Tb on In2AsP(001); ML-r²SCAN; interfacial energy σ: -3.57 J m⁻²
Yb3Ge5 on β-Ga2O3(-201); ML-r²SCAN; interfacial energy σ: -2.69 J m⁻²
PdGa on Cd2SeTe(001); ML-r²SCAN; interfacial energy σ: 0.87 J m⁻²
YNi3 on Ga2AsP(001); ML-r²SCAN; interfacial energy σ: -0.51 J m⁻²
Hf5Ga3 on diamond(001); ML-r²SCAN; interfacial energy σ: 3.20 J m⁻²
VPd3 on InP(001); ML-r²SCAN; interfacial energy σ: -0.06 J m⁻²
interface between VPt$_{3}$ and AlGaN$_{2}$(10$\bar{1}$0); ML-r²SCAN; interfacial energy σ: 1.64 J m⁻²
interface between ZrSi and BeTe(110); ML-r²SCAN; interfacial energy σ: 0.67 J m⁻²